# A fitted model's guesses for materials that may not exist

With ML-r2SCAN meta-GGA, we obtain for Ti and Co on each other's sites in Ti4Co3Zn in Pmmm (charge: 0) an energy cost of swapping two nearby atoms of 1.29 eV.
Calculations on Ge/Mn site exchange in tetragonal CaMn2Ge2 in No. 139 (charge: 0) with ML-r2SCAN meta-GGA yield an energy cost of swapping two nearby atoms of 2.66 eV.
Calculations on Na/Te site exchange in orthorhombic Cs2KNaTe2 in No. 72 (charge: 0) with ML-r2SCAN meta-GGA yield an energy cost of swapping two nearby atoms of 3.19 eV.
Calculations on As/Al site exchange in triclinic Al3In10AsS21 in No. 1 (charge: 0) with ML-r2SCAN meta-GGA yield an energy cost of swapping two nearby atoms of 0.99 eV.